A fitted model's guesses for known or invented materials (not calculations).

- cubic Ta6RhPt (#200): ML-r²SCAN plasma energy ħω_p 3.29 eV
- amorphous La60Hf34Pb4Ti2 oxide: ML-r²SCAN (remark: a learned potential made the glass) ε(0) 23.9
- tetragonal ThGeS4 (#88), pair of S_Th and Th_S antisite defects, charge: 0: ML-r²SCAN+rVV10 site-exchange energy for two neighboring atoms 5.81 eV
- Ca2N/Ga2AsSb (110) contact: ML-r²SCAN interfacial energy σ -0.49 J m-2
- Ba2HfS4 (001) (I4/mmm) with an YN (100) (Fm-3m) overlayer: ML-r²SCAN+rVV10 with HSE06 band edges valence band discontinuity ΔEv (positive if higher in the film) 1.06 eV
- (001)-oriented orthorhombic AgPmHfS4 surface (#62): an ML model of the study of adsorption in HSE06 (starting from r²SCAN's structures) E_ads of CO (HSE06) -0.54 eV
- LuZn4In2Ni2Rh (C2/m), (401) surface: ML-GGA-PBEsol surface energy 1.33 J m-2
- U3Rh4P4 (Immm), (101) surface: ML-r²SCAN surface energy 1.47 J m-2
- trigonal Cu2InSbTe2 (#156): ML-HSE predicted E_gap 0.13 eV
- junction between In0.75Ga0.25As0.75P0.25 and AlAsSb (Sb fraction 0.9375), pseudomorphic on InP(110): ML-HSE06 + SOC (remark: this method failed a lab check) valence band discontinuity ΔEv (positive if higher in the first layer) -0.50 eV
- junction between Hg0.6875Cd0.3125S0.8125Se0.1875 and In0.1875Al0.8125As0.8125Sb0.1875, pseudomorphic on In0.65Ga0.35As(001): ML-HSE06 + SOC (remark: this method failed a lab check) valence band discontinuity ΔEv (positive if higher in the first layer) -0.53 eV
- rhombohedral BaMgS2 (#166): ML-r²SCAN+rVV10 electron band mass 0.49 m_0